Predictions of a model fitted to DFT for known or invented materials

We ran ML-r2SCAN on V2AlSn (I4/mmm) and found that its formation enthalpy is -0.14 eV atom⁻¹.
When the largely disordered BaLu/ZrO$_{2}$ interface, with 7 interfacial O atoms per nm² is calculated with ML-r2SCAN (remark: a learned potential made the glass; this method failed a lab check), the gate electrode EWF is 3.44 eV.
When Sr$_{2}$Sc$_{2}$O$_{5}$ (Imma) is calculated with ML-r2SCAN, the low-frequency dielectric constant is 17.6.
When silver-site strontium (SrAg) in AgZnGaTe$_{3}$ (Cm) is calculated with ML-r2SCAN+rVV10 with HSE06 band edges (remark: further charges may be stable), the charge-state transition level (+1/0) referenced to the VBM is 0.94 eV.
We ran ML-r2SCAN with HSE06 band edges on carbon-site lanthanum (LaC) in carborundum (P3m1) (remark: further charges may be stable) and found that its charge-state transition level (+1/0) referenced to the VBM is 1.71 eV.
When the (10-10) surface of ZnSiO3 (P63/mmc) (from the bulk band edges) is calculated with ML-r2SCAN+U, the ionization potential is 6.66 eV.
When Ba$_{3}$Y$_{4}$Lu$_{8}$Te$_{3}$ (P$\bar{6}$) is calculated with ML-r2SCAN+rVV10, the modulus of rigidity (G) is 23.7 GPa.
When a single Si ↔ Tm site swap in TmAlSi (Cmcm) (charge: 0) is calculated with ML-r2SCAN, the energy cost of swapping two nearby atoms is 4.84 eV.
When yttrium orthocobaltite (R3c) is calculated with ML-r2SCAN (remark: without LO-TO splitting), the ω$_{max}$(Γ) is 669 cm⁻¹.
When Ag$_{3}$SF (C2/m) is calculated with ML-HSE06, the predicted energy gap is 0.54 eV.
When the (110) surface of MnNH·NH₃ (P2₁/c, #14) is calculated with ML-r2SCAN+U, the surface energy γ is 0.21 J/m².
When the β-AlGaO$_{3}$/β-AlGa$_{0.75}$In$_{0.25}$O$_{3}$ heterojunction grown on β-Al$_{0.75}$In$_{0.5}$Ga$_{0.75}$O$_{3}$(010) is calculated with an ML model of a dielectric-dependent hybrid with spin–orbit coupling (remark: this method failed a lab check), the VBM of β-AlGaO$_{3}$ relative to β-AlIn$_{0.25}$Ga$_{0.75}$O$_{3}$ is 0.10 eV.